Estimates, from a fitted model

Columns: ML-estimated bandgap [eV]; ML-estimated formation enthalpy [eV per atom]; ML-estimated shear modulus G [GPa]
SnFeK₂Se₄ is 1.41 -0.9 11
YCsS₂ is 3.89 -2.2 28
ZnS0.97Se0.03 is 3.55 -1.1 33
Be₃SbN is 0.88 -0.48 65
Cd2Sb4O11 is 3.15 -1.6 53
Nb2GeTe4 is 0.23 -0.55 32
Cd₄Tb₉CsS₁₈ is 2.38 -1.9 25
Ir₂V₃KO₁₂ is 0.94 -1.9 31
P₂Pb₂S₇ (P2₁/c, No. 14) is 2.50 -0.45 15
AlPb₀.₀₄Hg₁.₉₆SbCl₄ is 2.63 -1.0 7.1
Na2CdSi2S6 is 3.26 -1.0 14
SnPb₀.₉₅Cd₀.₀₅S₃ is 1.06 -0.54 23
CdS₀.₈O₀.₂ is 2.16 -0.8 17
F₈Mo₂O is 1.87 -2.4 12
Zn3AsI0.02Br0.98O4 is 4.01 -1.6 24
Zn₀.₉₂Ca₀.₀₈O is 3.29 -1.9 39
Rb₃SmAs₂S₈ is 2.25 -1.1 9
Ir₀.₁₅Os₀.₈₅O₂ is 0.68 -1.0 100
Cr₀.₆₆Ga₀.₃₄CuO₂ is 2.92 -1.7 61
Ga₇.₂Bi₁₈.₈Se₃₈ is 0.87 -0.43 16
SrCa₀.₉₆Ba₀.₀₄Ag₂P₂ is 1.09 -0.8 39
Zn3SbN is 0.54 -0.05 35
Al₀.₄₂In₀.₅₈N is 2.47 -0.71 80
Cs2MgSi3Se8 is 2.90 -1.0 9
FeBiTe₃O₉ is 2.43 -1.3 28
Fe₀.₁₇Zr₀.₉₇Sn₀.₀₃Se₂ is 0.53 -1.4 27
Li₀.₉₇MgAg₀.₀₃P is 2.13 -0.9 42
Ge0.06Te0.02Pb0.98Se0.94 is 0.25 -0.47 25
CsPbBr₀.₈₄Cl₂.₁₆ is 2.74 -1.6 8
Sm₄Ge₃O₁₂ (P2₁/c, No. 14) is 5.05 -3.0 53
AsRuO is 1.38 -0.9 110
Ni₁.₉₄Zn₀.₀₆Mo₃O₈ (P6₃mc, No. 186) is 1.72 -1.8 59